Machine-learning estimates for materials that may not exist (not first-principles results):

compound	symmetry	system	theory	remark	result
trigonal Y4Sc3Al6Ru2O24	#162	-	ML-DFT-r2SCAN	-	conduction-band effective mass 8.3 m_e
rhombohedral CdNiSc4O8 (11-20) surface	#160	-	ML-r2SCAN+U	-	surface energy per unit area 1.33 J m-2
triclinic B2SeS2	#2	-	ML-r2SCAN+rVV10	-	E_f -0.38 eV atom⁻¹
GdTaO4(010) (P2/c)/Bi2Se3(100) (Pnma)	-	-	ML-r2SCAN+rVV10	this method failed a lab check	work of separation W_sep 0.34 J m-2
Cr(110) on LaScO3(001) (orthorhombic perovskite structure)	-	-	ML-r2SCAN+rVV10	this method failed a lab check	work of separation W_sep 2.12 J m-2
non-crystalline Hf0.63Sc0.37OxNy (N/(N+O) = 0.73)	-	-	ML-r2SCAN with HSE06's shift	a learned potential made the glass; this method failed a lab check	predicted Tauc gap 2.92 eV
Mg3Ga28CrN32	P3m1	-	ML-DFT-r2SCAN	-	static dielectric constant 11.4
tetragonal Y9Al3Ga3SiN8	#123	-	ML-DFT-r2SCAN	-	predicted band-gap energy 0.00 eV
film of Au(111) on Ti-ended Ti2AlC(0001)	-	-	ML-r2SCAN+rVV10	this method failed a lab check	work of separation W_sep 4.42 J m-2
Al	P63/mmc	dilute Ru solute	ML-DFT-r2SCAN	-	heat of solution with respect to the pure elemental solute -1.83 eV
rhombohedral YNi3Al9	#155	-	ML-r2SCAN, quasi-harmonic to first order	-	r²SCAN orientation-averaged coefficient of linear thermal expansion at 300 K 9.8 10⁻⁶/K
monoclinic phosphoric anhydride	#15	-	ML-r2SCAN+U	-	predicted band-gap energy 5.74 eV
tetragonal V2Ru3Zn	#123	vanadium–zinc anti-site defect pair, charge: 0	ML-DFT-r2SCAN	-	energy required to interchange two atoms on nearby lattice sites 0.07 eV
bilayer TiTeSe	-	-	ML-r2SCAN+rVV10	this method failed a lab check	ideal work of separation 0.331 J m-2
hexagonal NaGeP (11-20) surface	#186	from the bulk band edges	ML-DFT-r2SCAN	-	valence band maximum below the vacuum level 3.74 eV
NbGe2/diamond(111) metal-semiconductor junction	-	-	ML-DFT-r2SCAN	-	γ_int 3.52 J m-2